# Approximate values from a learned model for known or invented materials

[ML-r2SCAN+rVV10] C2/m CuAl(001) on Pm-3m RbAu(110) (remark: this method failed a lab check): interface separation energy = 1.33 J/m^2
[ML-r2SCAN+rVV10] Fm-3m TaC(100) on F-43m CuCl(110) (remark: this method failed a lab check): interface separation energy = 0.91 J/m^2
[ML-r2SCAN+rVV10] Fm-3m NiSi2(111) on Pbcn AlTaO4(010) (remark: this method failed a lab check): interface separation energy = 1.01 J/m^2
[ML-r2SCAN+rVV10] Pt2Si(112) grown on AlAs(110) (remark: this method failed a lab check): interface separation energy = 1.81 J/m^2
[ML-r2SCAN+rVV10] Co2Si(101) grown on Ti2N(110) (remark: this method failed a lab check): interface separation energy = 4.97 J/m^2
[ML-r2SCAN+rVV10] InNbO4(010) grown on PdSi(101) (remark: this method failed a lab check): interface separation energy = 1.42 J/m^2
[ML-r2SCAN+rVV10] Nb3B4(001) grown on TmIn3(100), lattice match 4 (remark: this method failed a lab check): interface separation energy = 3.00 J/m^2
[ML-r2SCAN+rVV10] Sb(0001) grown on RbHoS2(11-20) (remark: this method failed a lab check): interface separation energy = 0.32 J/m^2
[ML-r2SCAN+rVV10] Ni3Sn4(20-1) grown on Si(100) (remark: this method failed a lab check): interface separation energy = 2.21 J/m^2
[ML-r2SCAN+rVV10] Fm-3m Ir(111) on Fm-3m SrS(100) (remark: this method failed a lab check): interface separation energy = 1.24 J/m^2
[ML-r2SCAN+rVV10] NiO(100) grown on trigonal SiO2(01-11) (remark: this method failed a lab check): interface separation energy = 1.47 J/m^2
[ML-r2SCAN+rVV10] ThNi2(10-10) grown on InGaZnO4(11-20) (remark: this method failed a lab check): interface separation energy = 2.92 J/m^2
[ML-r2SCAN+rVV10] P42/mnm MgSb2O6(100) on R-3c Ga2O3(0001) (remark: this method failed a lab check): interface separation energy = 0.73 J/m^2
[ML-r2SCAN+rVV10] TiAl(101) grown on Ba2OTe(001) (remark: this method failed a lab check): interface separation energy = 0.71 J/m^2
[ML-r2SCAN+rVV10] P4mm BaTiO3(100) on R-3c Zr3O(10-11) (remark: this method failed a lab check): interface separation energy = 3.22 J/m^2
[ML-r2SCAN+rVV10] LiH(100) grown on Bi2GeO5(100), lattice match 2 (remark: this method failed a lab check): interface separation energy = 0.98 J/m^2
[ML-r2SCAN+rVV10] P63/m PrBr3(10-11) on I4/mmm Bi2O2Te(112) (remark: this method failed a lab check): interface separation energy = 0.32 J/m^2
[ML-r2SCAN+rVV10] P63mc BeO(10-10) on I4122 CdAs2(100) (remark: this method failed a lab check): interface separation energy = 0.50 J/m^2
[ML-r2SCAN+rVV10] CdCl2(0001) grown on Bi2TeO6(110) (remark: this method failed a lab check): interface separation energy = 0.25 J/m^2
[ML-r2SCAN+rVV10] SrMg2Bi2(0001) grown on Y2Ti2O7(110) (remark: this method failed a lab check): interface separation energy = 0.81 J/m^2
[ML-r2SCAN+rVV10] MgF2(100) grown on Na2Se(111) (remark: this method failed a lab check): interface separation energy = 0.24 J/m^2
[ML-r2SCAN+rVV10] hexagonal GaN(11-20) grown on Tc(10-11) (remark: this method failed a lab check): interface separation energy = 3.40 J/m^2
[ML-r2SCAN+rVV10] Sb2S3(100) grown on HfS2(0001) (remark: this method failed a lab check): interface separation energy = 0.21 J/m^2
[ML-r2SCAN+rVV10] LaPb3(111) grown on GeO2(10-10) (P3_221) (remark: this method failed a lab check): interface separation energy = 2.17 J/m^2
[ML-r2SCAN+rVV10] KMgF3(110) grown on BaHgO2(01-12) (P3_121) (remark: this method failed a lab check): interface separation energy = 0.96 J/m^2
[ML-r2SCAN+rVV10] Cmcm Fe3Al2Si4(001) on R-3m Cs2O(0001) (remark: this method failed a lab check): interface separation energy = 0.54 J/m^2
[ML-r2SCAN+rVV10] cubic GeTe(100) grown on Cu(100) (remark: this method failed a lab check): interface separation energy = 1.71 J/m^2
[ML-r2SCAN+rVV10] Nb3Au(111) grown on Bi2Se3O10(11-1) (remark: this method failed a lab check): interface separation energy = 4.14 J/m^2
[ML-r2SCAN+rVV10] AlInP2(100) [zincblende (110)] grown on YGe3(010) (remark: this method failed a lab check): interface separation energy = 1.99 J/m^2
[ML-r2SCAN+rVV10] Li2S(110) grown on GeS(001) (remark: this method failed a lab check): interface separation energy = 0.41 J/m^2
[ML-r2SCAN+rVV10] ScN(100) grown on cubic ZnS(110) (remark: this method failed a lab check): interface separation energy = 0.61 J/m^2
[ML-r2SCAN+rVV10] Mg3P2O8(011) grown on Ca3PN(100), lattice match 4 (remark: this method failed a lab check): interface separation energy = 1.23 J/m^2